Properties predicted by machine learning for real and hypothetical materials:

Within ML-r²SCAN+rVV10, Al3LaTe6 (P2_1/m) is found to have a mh* of 0.58 mₑ.